Ta2Ga5Ge (No. 55) by ML-r2SCAN meta-GGA → plasma frequency 5.04 eV
Mg4Ga3Al (No. 139) by ML-r2SCAN meta-GGA → plasma frequency 9.15 eV
ZrNiCuRu (No. 186) by ML-r2SCAN meta-GGA → plasma frequency 3.39 eV
Au3Ge2Sb2 (No. 2) by ML-r2SCAN meta-GGA → plasma frequency 5.35 eV
AlGe7Sc8 (No. 225) by ML-r2SCAN meta-GGA → plasma frequency 2.74 eV
ZrW24Mo7 (No. 225) by ML-r2SCAN meta-GGA → plasma frequency 6.31 eV
TlSnF6 (No. 225) by ML-r2SCAN meta-GGA → plasma frequency 2.45 eV
Zr2CuGe (No. 11) by ML-r2SCAN meta-GGA → plasma frequency 3.32 eV
La6Eu2Zn22IrRu2 (No. 99) by ML-r2SCAN meta-GGA → plasma frequency 2.45 eV
Ba3Cu3Ti8 (Immm) by ML-r2SCAN meta-GGA → plasma frequency 1.91 eV
Ti4Ag5In (No. 123) by ML-r2SCAN meta-GGA → plasma frequency 3.98 eV
HfTaSi (No. 139) by ML-r2SCAN meta-GGA → plasma frequency 4.37 eV